Surrogate-model predictions

## Ce (111) bonded to LaGaO3 (120) (orthorhombic perovskite structure)
estimated r²SCAN+rVV10 results
remark: this method failed a lab check: a work of adhesion's change between two substrates
interface separation energy: 2.47 J m⁻²

## face-centered cubic Pd (111) on delafossite PtCoO2 (0001)
estimated r²SCAN+rVV10 results
work of separation per unit area: 5.17 J m⁻²

## Fm-3m Co2MnSn(111) on P63/mmc AuSn(0001)
estimated r²SCAN+rVV10 results
work of separation per unit area: 3.49 J m⁻²

## orthorhombic PtGe2 (010) on chalcopyrite AgGaTe2 (101)
estimated r²SCAN+rVV10 results
remark: this method failed a lab check: work of separation
work of separation per unit area: 1.02 J m⁻²

## cubic ErAuSn (110) on orthorhombic Ca2SnO4 (101)
estimated r²SCAN+rVV10 results
work of separation per unit area: 1.73 J m⁻²

## tetragonal TiAl (110) on B2 NdHg (100)
estimated r²SCAN+rVV10 results
work of separation per unit area: 2.34 J m⁻²

## Fm-3m YH2(110) on Pm-3m TbHg(110)
estimated r²SCAN+rVV10 results
work of separation per unit area: 2.06 J m⁻²

## NaCl-type TbTe (100) on cubic KMgF3 (100)
estimated r²SCAN+rVV10 results
remark: this method failed a lab check: work of separation
work of separation per unit area: 0.41 J m⁻²

## orthorhombic Hf3AlN (001) on tetragonal Zr3GeO8 (101)
estimated r²SCAN+rVV10 results
remark: this method failed a lab check: work of separation
work of separation per unit area: 2.71 J m⁻²

## I4/mmm SrGa4(112) on Fm-3m YSb(100)
estimated r²SCAN+rVV10 results
work of separation per unit area: 1.08 J m⁻²

## tetragonal Mo3B2 (110) on trigonal Ti2O (01-11)
estimated r²SCAN+rVV10 results
work of separation per unit area: 4.55 J m⁻²

## Pca21 ZrO2(100) on F-43m LiZnN(110)
estimated r²SCAN+rVV10 results
work of separation per unit area: 1.33 J m⁻²

## loellingite FeAs2 (010) on defect chalcopyrite ZnAl2Se4 (100)
estimated r²SCAN+rVV10 results
work of separation per unit area: 0.36 J m⁻²

## I4/mmm In(101) on I-42d SiO2(100)
estimated r²SCAN+rVV10 results
remark: this method failed a lab check: work of separation
work of separation per unit area: 1.43 J m⁻²

## Pd (111) bonded to Ni2B (112) (CuAl2 structure)
estimated r²SCAN+rVV10 results
remark: this method has passed no lab check, and failed one on pairs that react
interface separation energy: 4.07 J m⁻²

## R-3m MoB2(10-14) on P21/m ZrTe3(10-1)
estimated r²SCAN+rVV10 results
work of separation per unit area: 1.37 J m⁻²

## FeB-type TiB (001) on trigonal Ti3O (0001)
estimated r²SCAN+rVV10 results
work of separation per unit area: 4.81 J m⁻²

## rhombohedral InF3 (01-12) on layered hexagonal MgMoN2 (10-10)
estimated r²SCAN+rVV10 results
work of separation per unit area: 1.56 J m⁻²

## C15 PrPt2 (110) on tetragonal ZnSiAs2 (110)
estimated r²SCAN+rVV10 results
remark: this method failed a lab check: work of separation
work of separation per unit area: 2.05 J m⁻²

## L12 NbRh3 (111) on orthorhombic RuGa2 (001)
estimated r²SCAN+rVV10 results
remark: this method failed a lab check: work of separation
work of separation per unit area: 4.65 J m⁻²

## Pm-3m RuAl(100) on P4/nmm PaAs2(001)
estimated r²SCAN+rVV10 results
work of separation per unit area: 4.28 J m⁻²

## rhombohedral Ba3Nb2O8 (01-12) on orthorhombic CuSbS2 (001)
estimated r²SCAN+rVV10 results
work of separation per unit area: 0.67 J m⁻²

## P4/mmm CuAu(101) on I4/mmm ZrH2(101)
estimated r²SCAN+rVV10 results
work of separation per unit area: 2.25 J m⁻²

## tetragonal BiOCl (001) on cubic LaAlO3 (110)
estimated r²SCAN+rVV10 results
work of separation per unit area: 0.37 J m⁻²